Estimated by a model fitted to DFT

At the surrogate r2SCAN level, Zr(i) with charge +2 in SiC [P63mc] (4H) shows a rate-limiting migration barrier of 2.22 eV.